Machine-learning estimates, not calculations

| crystal | symmetry | system | functional | migration barrier [eV] |
|---|---|---|---|---|
| C | Fd-3m | Zr migration by the interstitial mechanism, diamond-cubic, charge +2 | estimated r2SCAN meta-GGA | 2.82 |
| 3C-SiC | - | diffusion of silicon-site barium via silicon vacancies, 2+ charge state | ML-estimated r2SCAN meta-GGA | 5.21 |
| WSe2 | P63/mmc | P migration by the interstitial mechanism, bulk 2H, charge +3 | estimated r2SCAN meta-GGA | 1.41 |
| zinc-blende ZnS | - | diffusion of zinc-site arsenic via zinc vacancies, 1+ charge state | ML-r2SCAN meta-GGA | 2.07 |
| wurtzite BeO | - | interstitial indium diffusion, 3+ charge state | estimated r2SCAN meta-GGA | 1.97 |
| zircon-type HfSiO₄ | - | interstitial molybdenum diffusion, 3+ charge state | estimated HSE06 hybrid DFT | 0.93 |
| Ge | - | interstitial tantalum diffusion, neutral charge state | ML-predicted HSE06 hybrid DFT | 1.85 |
| zinc selenide (ZnSe) | - | interstitial lanthanum diffusion, 3+ charge state | estimated HSE06 hybrid DFT | 1.35 |